Learned estimates of DFT results for possibly hypothetical materials:

[ML-r2SCAN+rVV10] rhombohedral Br6Li2Pt (R-3): electron mass (along c) = 2.9 m_e
[ML-r²SCAN] Li6La2UN6 (P-31m): electron mass (along c) = 7.7 m_e
[ML-r²SCAN] Ga2S3 (I41/amd): electron mass (along c) = 0.37 m_e
[ML-r²SCAN] orthorhombic GaKOSe (Pmc2_1): electron mass (along c) = 0.32 m_e
[ML-r²SCAN] triclinic CeHf3Na8S12 (P-1): electron mass (along c) = 32 m_e
[ML-r²SCAN] monoclinic BiO8Tl5U (C2): electron mass (along c) = 7.3 m_e
[ML-r2SCAN+rVV10] tetragonal Ga2LaSe4 (P4/nnc): electron mass (along c) = 0.42 m_e
[ML-r²SCAN] tetragonal CdNa6O4 (P4_2/nmc): electron mass (along c) = 0.41 m_e
[ML-r²SCAN] orthorhombic InN5Zr3 (Pbam): electron mass (along c) = 0.94 m_e
[ML-r2SCAN+rVV10] Na4P21I (Cmcm): electron mass (along c) = 0.74 m_e
[ML-r²SCAN] triclinic O5PbPdV (P-1): electron mass (along c) = 1.41 m_e
[ML-r2SCAN+rVV10] monoclinic Ag3InS6Sr3 (P2): electron mass (along c) = 0.281 m_e
[ML-r²SCAN] Na2LiFeH6 (P-3m1): electron mass (along c) = 3.6 m_e
[ML-r²SCAN] orthorhombic Al4Fe3LaO12 (Fdd2): electron mass (along c) = 22.4 m_e
[ML-r²SCAN] trigonal CoCr2Cs3O18W3 (P312): electron mass (along c) = 25.8 m_e
[ML-r2SCAN+rVV10] Ba5Li3Mn3Bi3Sb3 (P31m): electron mass (along c) = 2.18 m_e
[ML-r²SCAN] Hf2Ga2Si2Se7 (Pca21): electron mass (along c) = 1.11 m_e
[ML-r2SCAN+rVV10] monoclinic AgS3SrY (C2/m): electron mass (along c) = 0.46 m_e
[ML-r2SCAN+rVV10] orthorhombic BrCl3Cs2Zn (Amm2): electron mass (along c) = 0.47 m_e
[ML-r²SCAN] tetragonal Al2FO4Sc (P4/mmm): electron mass (along c) = 2.55 m_e
[ML-r²SCAN] orthorhombic AsCaLiO4 (Cmcm): electron mass (along c) = 0.49 m_e
[ML-r²SCAN] tetragonal O4PbZn2 (P4_122): electron mass (along c) = 0.239 m_e
[ML-r²SCAN] hexagonal STe2Y2 (P6_3/mmc): electron mass (along c) = 0.80 m_e
[ML-r2SCAN+rVV10] orthorhombic CsGdMnTe3 (Cmcm): electron mass (along c) = 3.9 m_e
[ML-r2SCAN+U] orthorhombic KMnO5Y2 (Immm): electron mass (along c) = 2.25 m_e
[ML-r2SCAN+rVV10] triclinic C4H12AuSi (P-1): electron mass (along c) = 1.07 m_e
[ML-r2SCAN+U] rhombohedral F6MnPd (R-3): electron mass (along c) = 3.0 m_e
[ML-r²SCAN] K2Na4MgBe2Ge3Se12 (P-1): electron mass (along c) = 0.82 m_e
[ML-r²SCAN] rhombohedral IrMg3O6 (R-3): electron mass (along c) = 4.8 m_e
[ML-r2SCAN+U] tetragonal GeNbO4 (I-4): electron mass (along c) = 3.6 m_e
[ML-r²SCAN] tetragonal AuH3K (I4/mmm): electron mass (along c) = 1.80 m_e
[ML-r²SCAN] YAuO2 (R-3m): electron mass (along c) = 0.71 m_e